ZrRh₂Pt (space group Ama2) was studied in ML-r2SCAN, where its plasma frequency equals 4.69 eV.

monolayer BiOBr on Sn(101) was studied in ML-r2SCAN+rVV10, where its rigid work of separation equals 0.26 J m-2.

the junction between KTaₓNb₁₋ₓO₃ (x = 0.5) and BaTiO₃, coherently strained to (001)-oriented LaAl₀.₅Ga₀.₅O₃ was studied in an ML model of a dielectric-dependent hybrid + SOC (remark: this method failed a lab check), where its conduction-band edge of BaTiO₃ above that of KTa₀.₅Nb₀.₅O₃ equals 0.31 eV.

Within ML-r2SCAN, a (010) slab of Ca₂CrWO₈ (space group P2/c) is found to have a ΔE_NH₃* (r2SCAN) of -1.09 eV.

Within an ML model of the study of a defect (r2SCAN+rVV10, against HSE06's band edges), the point defect N_Se in Sn₄SeS₃ (space group P2/m) (remark: further charges may be stable) is found to have an energy of formation of the defect with the Fermi energy at the gap centre, in the growth limit that favours it of 1.73 eV.

Within ML-r2SCAN, CdTi on amorphous HfO2 with 4.5 O/nm² between them (remark: a learned potential made the glass; this method failed a lab check) is found to have an effective work function of 3.74 eV.

Within ML-r2SCAN+rVV10, Cd(0001) on Mg2SiO4(100) (olivine structure) (remark: this method failed a lab check) is found to have an interfacial work of separation of 0.69 J m-2.

Ni₅Cu₂(CO₃)(SeO₄)₃(OH)₆ (space group Pmn2₁) was studied in ML-r2SCAN+rVV10, where its electron effective mass equals 12.2 m_0.

Within ML-r2SCAN, the interface between YPd₃ and AlN(0001̄) is found to have a γ_int of 1.68 J m-2.

HfZr₆Zn₃N₃ (space group Fd3̄m) was studied in ML-r2SCAN, where its electron-phonon resistivity at 300 K equals 115 μΩ-cm.

BaSr7Si8O24 (space group Pm-3m) was studied in ML-r2SCANh, where its high-frequency dielectric constant ε∞ equals 3.53.

O vacancy in Fe2CaPtO6 (space group P21/c) was studied in ML-HSE06 (remark: further charges may be stable), where its trap level Et − Ev (+/0) equals 1.02 eV.

the junction between Si₁₋ₓGeₓ (x = 0.8125) and Si₁₋ₓGeₓ (x = 0.21875), coherently strained to (110)-oriented Ge was studied in ML-HSE06 + SOC (remark: this method failed a lab check), where its valence-band edge of Si₀.₁₈₇₅Ge₀.₈₁₂₅ above that of Si₀.₇₈₁₂₅Ge₀.₂₁₈₇₅ equals 0.33 eV.

the junction between InₓGa₁₋ₓAs (x = 0.8125) and InₓGa₁₋ₓP (x = 0.0625), coherently strained to (110)-oriented GaSb was studied in ML-HSE06 + SOC (remark: this method failed a lab check), where its valence-band edge of In₀.₈₁₂₅Ga₀.₁₈₇₅As above that of In₀.₀₆₂₅Ga₀.₉₃₇₅P equals -0.04 eV.

Within ML-r2SCAN, the (20-1) surface of FeCa(O2)2 (space group C2/m) is found to have an ionization potential (IP) of 5.88 eV.

The (10-13) surface of Mg2Ni3Cu (space group P-3m1) was studied in ML-r2SCAN, where its vacuum work function equals 4.13 eV.

Within ML-r2SCAN, La₅Cu₅O₁₃ (space group P2/m) is found to have a predicted VBM–CBM gap of 0.00 eV.

A (101̄4) slab of Nb₂Fe₃Ir (space group R3̄m) was studied in ML-r2SCAN, where its E_surf equals 2.69 J m-2.

amorphous Hf0.7Zn0.3O1.7 on GaN was studied in ML-r2SCAN with hybrid band edges (remark: a learned potential made the glass; this method failed a lab check), where its conduction band discontinuity (Hf₀.₇Zn₀.₃O₁.₇ minus GaN) equals 1.50 eV.

Within ML-G0W0 with spin-orbit coupling, MgAl2SiSb4 (space group Cc) is found to have a predicted VBM–CBM gap of 1.44 eV.

Sr₃S₄I₂ (space group C2/m) was studied in ML-r2SCAN+rVV10, where its heat of formation equals -1.74 eV per atom.

Within ML-r2SCAN, a Zn₃Nb/HfO₂ stack (remark: a learned potential made the glass; this method failed a lab check) is found to have an effective work function of 3.81 eV.

amorphous Si83Y17 oxynitride with 14% N was studied in an ML model of a learned potential, where its ρ equals 2.85 g cm⁻³.

Ti₃Ni₄Ge₄ (space group Immm) was studied in ML-r2SCAN, where its predicted VBM–CBM gap equals 0.00 eV.